All values below are estimates from a machine-learned model of what the named method would give, not calculations or measurements. Some random noise has been added.

The predicted segregation energy per atom (most stable interface position minus a position inside the semiconductor) for interstitial Pd at the junction of VSi2 and Ge(110) (remark: an idealized interface), using estimated r2SCAN, is -2.27 eV.
Result for a single Pd interstitial immediately neighbouring the Mo interstitial in zircon, ZrSiO4, estimated HSE06 level, binding energy (cost of moving the two defects far apart, all species neutral): 1.9 eV.
Property: sequential binding energy (energy with which the preformed neutral cluster holds one further neutral interstitial); system: a dopant-vacancy complex of composition Sn4V in silicon after capturing a single Au interstitial; estimated HSE06 value: 2.60 eV.
Estimated r2SCAN interfacial work of separation for the Pt(001)-on-rock salt-type KCl(110) interface carrying 0.28 ML of N (remark: not checked against measurements): 0.1 J/m2.
Result for an extra Li atom between lattice sites held at the vacancy-dopant cluster MgV in silicon (remark: all defects neutral), estimated HSE06 level, binding energy of the added interstitial: 1.7 eV.
Next is the N_Se substitutional defect with Sb occupying one Se site as its nearest neighbour in monolayer WSe2, where estimated HSE06 puts the pairing energy (isolated neutral defects minus neutral pair, positive if bound) at 1.3 eV.
The relaxed separation work (lower of the values for leaving the impurity on the film or on the substrate) for Bi(0001) on bixbyite-type Sc2O3(110) with an amount of Cl equivalent to 1.50 ML trapped beneath the film (remark: this method failed a lab check: a work of adhesion's change between two substrates), according to estimated r2SCAN+rVV10, is 0.84 J/m2.
For an interface holding Ti at 9.7 atoms per nm² between NiAl(110) and Ni2Si(210) (Co2Si structure) (remark: this method has passed no lab check, and failed one on pairs that react), estimated r2SCAN+rVV10 gives the separation energy per unit area (after relaxation, impurity kept on the side that minimizes the energy) as 3.8 J/m².
If you need the dopant segregation energy (positive if the dopant prefers the semiconductor interior to every interface site) for the Y3Si5 (AlB2 type with ordered vacancies)/SiGe(110) interface with a single P atom replacing Si (remark: an idealized interface), estimated r2SCAN gives -1.90 eV.
Property: pair dissociation energy (energy needed to split the neutral pair into isolated neutral defects); system: a complex of F on a host lattice site and a single F atom replacing Ge at nearest-neighbour separation in germanium; estimated HSE06 value: 2.1 eV.
For the dopant-decorated vacancy AlMg2V in silicon, we find the estimated HSE06 vacancy-dopant cluster binding energy (amount by which the neutral cluster lies below all its isolated neutral parts) to be about 5.0 eV.
The predicted relaxed work of adhesion for Ba(110) on N-ended Ti3AlN(001) (antiperovskite structure) with an amount of Mn equivalent to 2.25 ML between them (remark: not checked against measurements), using estimated r2SCAN, is about 2.0 J/m2.
For a defect pair in β-Ga2O3 with the Cu interstitial next to H occupying one O site, the neutral-state binding energy at the estimated HSE06 level of theory is 2.1 eV.
Next is Tl(0001) on LiTaO3(10-10) (lithium niobate structure) with O impurities at 1.1e15 cm⁻² where the two meet (remark: not checked against measurements), where estimated r2SCAN puts the relaxed work of separation at 0.2 J/m².
For a defect pair in InP (F-43m) with Li on the In sublattice next to one H atom in an interstitial position, estimated HSE06 gives the association energy (energy released on pairing, with all species neutral) as about 2.1 eV.
